Estimated by a model fitted to DFT

At the surrogate r2SCAN+rVV10 level, rhombohedral PdCoO2(0001)/trigonal SiO2(01-11) (remark: this method failed a lab check: work of separation) shows a separation work of 2.62 J m-2.
At the surrogate r2SCAN+rVV10 level, monoclinic TiO(20-1)/body-centered cubic Na(110) shows a separation work of 0.8 J m-2.
According to surrogate r2SCAN+rVV10, monoclinic Cu2GeS3(010)/vacancy-ordered double perovskite Cs2ZrCl6(110) has a separation work of 0.28 J m-2.
At the surrogate r2SCAN+rVV10 level, trigonal SiO2(01-11)/cubic Ca3SnO(110) shows a separation work of 2.38 J m-2.
At the surrogate r2SCAN+rVV10 level, the Ni2Si(101)–Cu(111) interface (remark: this method has passed no lab check, and failed one on pairs that react) shows an ideal work of separation (W_sep) of 3.47 J m-2.
According to surrogate r2SCAN+rVV10, Pnnm PtGe2(110) on P4/mmm TiAl(101) has a separation work of 2.37 J m-2.
At the surrogate r2SCAN+rVV10 level, hexagonal BN(0001)/rhombohedral Ca2PI(0001) shows a separation work of 0.18 J m-2.
According to surrogate r2SCAN+rVV10, the Mo-terminated Mo3Si(001)–Cu(001) interface (remark: this method has passed no lab check, and failed one on pairs that react) has an ideal work of separation (W_sep) of 3.66 J m-2.